Estimates for ideal, clean interfaces

Formula & Functional & Remark & Result \\
\hline
cubic ScPt(110)/rhombohedral Ni3Se2(10-11) interface & ML-predicted r2SCAN+rVV10 & - & ideal work of separation (W_sep) 1.88 J/m² \\
Pm-3m NdHg(111) on P63/mmc Mo2GaC(0001) & ML-predicted r2SCAN+rVV10 & - & ideal work of separation (W_sep) 3.38 J/m² \\
orthorhombic TiGe2(010)/hexagonal ScB2(0001) interface & ML-predicted r2SCAN+rVV10 & - & ideal work of separation (W_sep) 3.33 J/m² \\
Cu(111)/PtCoO2(01−12) & ML-predicted r2SCAN+rVV10 & this method has passed no lab check, and failed one on pairs that react & separation work 2.24 J/m² \\
tetragonal Ba2PbO4(001)/orthorhombic Sb2Se3(100) interface & ML-predicted r2SCAN+rVV10 & - & ideal work of separation (W_sep) 0.47 J/m² \\
Fm-3m Ir2P(111) on Pm-3m SrTl(100) & ML-predicted r2SCAN+rVV10 & - & ideal work of separation (W_sep) 2.52 J/m² \\
I-42d ZnGeAs2(110) on F-43m AlP(110) & ML-predicted r2SCAN+rVV10 & - & ideal work of separation (W_sep) 1.94 J/m² \\
cubic RuTe2(110)/tetragonal NiF2(110) interface & ML-predicted r2SCAN+rVV10 & - & ideal work of separation (W_sep) 0.62 J/m² \\